## barium yttrium sulfide BaY2S4 in #62
ML-r2SCAN results
shear modulus: 34.6 GPa

## Fe2Ru3Cr in R-3m
ML-r2SCAN results
shear modulus: 94 GPa

## CaMoNi6 intermetallic in #194
ML-r2SCAN results
shear modulus: 73 GPa

## calcium nickel gold silicide Ca2NiAu3Si4 in #115
ML-r2SCAN results
shear modulus: 36.4 GPa

## MoO2F5 in Immm
ML-r²SCAN+U+rVV10 results
shear modulus: 11.2 GPa

## CrBiGaTiO6 in P-1
ML-r2SCAN results
shear modulus: 67 GPa

## LaMgPdAg intermetallic in #160
ML-r2SCAN results
shear modulus: 22.7 GPa

## thorium chloride ThCl4 in #13
ML-r²SCAN+rVV10 results
shear modulus: 13.1 GPa